Approximate values from a learned model for materials that may not exist (not calculations):

formula & functional & remark & low-frequency dielectric constant \\
\hline
a-Hf–Zr–Si–O (28 at.% Hf, 3.7 at.% Zr, 1.7 at.% Si and 66.7 at.% O) & ML-r2SCAN meta-GGA & a learned potential made the glass & 18.8 \\
a-Zr–Ta–Si–Ti–O (19.7 at.% Zr, 5.8 at.% Ta, 3.9 at.% Si, 2.9 at.% Ti and 67.6 at.% O) & ML-r2SCAN meta-GGA & a learned potential made the glass & 19.7 \\